# Output of a DFT surrogate for possibly hypothetical materials (not simulated directly)

compound & symmetry & theory & remark & highest-frequency Γ mode without LO–TO splitting [cm-1] \\
\hline
orthorhombic NbFeO$_{4}$ & Pmma, #51 & ML-PBEsol+U & without LO-TO splitting & 828 \\
tetragonal AgBSe$_{2}$ & I$\bar{4}$2d, #122 & ML-HSE06+D3 & without LO-TO splitting & 601 \\
monoclinic Mo$_{2}$BiCoTa$_{3}$O$_{13}$ & C2, #5 & ML-r2SCAN+U & without LO-TO splitting & 836 \\
tetragonal Ta$_{2}$SrK$_{2}$O$_{7}$ & I4/mmm, #139 & ML-r²SCAN & without LO-TO splitting & 802 \\